ML-r2SCAN+U gives CrAsO5 (Pnma) a density-of-states mass of conduction electrons of 9.0 m₀.

ML-r2SCAN+U gives Li9V21O40 (#82) a density-of-states mass of conduction electrons of 8.3 m₀.

ML-r2SCAN+rVV10 gives PtS2O6Cl2 (#147) a density-of-states mass of conduction electrons of 15.9 m₀.

ML-r2SCAN+U gives Al2HfPbO6 (#139) a density-of-states mass of conduction electrons of 0.92 m₀.

ML-DFT-r2SCAN predicts that Ba6Al3Sb4IrS19 (#9) has a density-of-states mass of conduction electrons of 4.8 m₀.

ML-DFT-r2SCAN predicts that Cs2KCuF6 double perovskite has a density-of-states mass of conduction electrons of 23.3 m₀.

ML-r2SCAN+rVV10 predicts that Cs8H3Br4Cl (#166) has a density-of-states mass of conduction electrons of 0.73 m₀.

ML-r2SCAN+rVV10 predicts that C10H7F2N3O (#2) has a density-of-states mass of conduction electrons of 6.7 m₀.

ML-DFT-r2SCAN predicts that LiSrBO3 (P21/c) has a density-of-states mass of conduction electrons of 0.58 m₀.

ML-r2SCAN+rVV10 predicts that C6H14N4O8Se2 (Cc) has a density-of-states mass of conduction electrons of 8.3 m₀.

ML-r2SCAN+rVV10 gives C12H8Ag2FeN8 (C2/c) a density-of-states mass of conduction electrons of 7.1 m₀.

ML-DFT-r2SCAN gives Na2TiF6 (#65) a density-of-states mass of conduction electrons of 29 m₀.